Estimated by a model fitted to DFT

Ccce AuSn4(110) on P63/mmc Co(10-11) by ML-predicted r2SCAN+rVV10 -> W_sep 2.77 J/m2
Au(110)/NaH(100) interface by ML-predicted r2SCAN+rVV10 (remark: this method failed a lab check: work of separation) -> W_sep 1.14 J/m2
SrTl(110)/AgInS2(110) interface by ML-predicted r2SCAN+rVV10 (remark: this method failed a lab check: work of separation) -> W_sep 1.47 J/m2
TaB2(0001)/rhombohedral Al2O3(0001) interface by ML-predicted r2SCAN+rVV10 (remark: this method failed a lab check: work of separation) -> W_sep 1.44 J/m2
HfMo2(100)/NbIr(100) interface by ML-predicted r2SCAN+rVV10 -> W_sep 5.59 J/m2
AgMg(110)/rock salt-type SrO(110) by ML-predicted r2SCAN+rVV10 (remark: this method failed a lab check: a work of adhesion's change between two substrates) -> W_sep 1.37 J/m2
Fddd TiGe2(010) on R-3c InF3(11-20) by ML-predicted r2SCAN+rVV10 (remark: this method failed a lab check: work of separation) -> W_sep 1.32 J/m2
TbZn(110)/BeSe(110) interface by ML-predicted r2SCAN+rVV10 (remark: this method failed a lab check: work of separation) -> W_sep 1.42 J/m2